{"compound": "Na4Cu3F10", "space_group": "Pm", "method": "ML-DFT (r2SCAN)", "atomic volume [Å3/atom]": 12.2}
{"compound": "pyrochlore Ru2Gd2O7", "method": "ML-PBEsol+U", "n_max − n_min": 0.004}
{"compound": "PtPd2Ba8", "space_group": "C2/m, no. 12", "method": "ML-DFT (r2SCAN)", "reflectance at 650 nm [%]": 53.0}
{"compound": "Ga3CuNd", "space_group": "I4mm, no. 107", "method": "ML-DFT (r2SCAN)", "bulk modulus divided by modulus of rigidity": 1.84}
{"compound": "Cd2AlCr3S8", "space_group": "R-3m", "method": "ML-DFT (r2SCAN)", "hole effective mass in the ab plane [m0]": 2.64}
{"compound": "CdSrAsI", "space_group": "Cc, no. 9", "method": "ML-r2SCAN+rVV10", "atomisation energy per atom including spin-orbit effects [eV/atom]": 2.98}
{"compound": "CuBa2O3", "space_group": "Immm, no. 71", "method": "ML-DFT (r2SCAN)", "highest LO phonon frequency at Γ [cm^-1]": 534}
{"compound": "Mn2Li6ON2S", "space_group": "Pc, no. 7", "method": "ML-r2SCAN+U shifted to the HSE06 gap", "threshold energy for direct absorption of 1 per micrometer [eV]": 2.33}
{"compound": "W2Th2YGd3O16", "space_group": "Pm, no. 6", "method": "ML-hybrid DFT (HSE06)", "estimated direct band gap [eV]": 4.48}
{"compound": "Be2Si2SbAs3", "space_group": "Pmma, no. 51", "method": "ML-DFT (r2SCAN)", "crystal binding energy relative to isolated atoms [eV/atom]": 3.69}
{"compound": "ScRhIr2", "space_group": "I4/mmm", "method": "ML-DFT (r2SCAN)", "average acoustic velocity [km s⁻¹]": 3.27}
{"compound": "Zn2Au2AlSc", "space_group": "P-3m1, no. 164", "method": "ML-DFT (r2SCAN)", "reflectance at 550 nm [%]": 56.4}